Machine-learning estimates for materials that may not exist (not calculations):

Within ML-r2SCAN+rVV10, Ca (001) on top of M′-fergusonite-structured YTaO4 (010) (remark: this method failed a lab check) is found to have a work of separation W_sep of 0.94 J m-2. triclinic Ca6YMnB6O18 [P-1, no. 2] was studied in ML-r2SCAN+U and HSE06, where its ε(0) equals 10.5.